Approximate values from a learned model for real and hypothetical materials (not first-principles results)

| Crystal | Space group | Case | Theory | Remark | Result |
|---|---|---|---|---|---|
| InAu₄Ca | F-43m, No. 216 | (211) slab | ML-DFT-r2SCAN | - | surface energy γ 0.9 J m⁻² |
| 2L-In₂S | - | - | ML-r2SCAN+rVV10 | this method failed a lab check | work of adhesion 0.40 J m⁻² |
| SrS₂ (112)/SiGe (110) junction | - | - | ML-r2SCAN+rVV10 with HSE06 band edges | - | valence-band edge of SrS₂ above that of SiGe -1.0 eV |
| GaPdBa₄ | C2/c, No. 15 | (101) slab | ML-DFT-r2SCAN | - | surface energy γ 0.4 J m⁻² |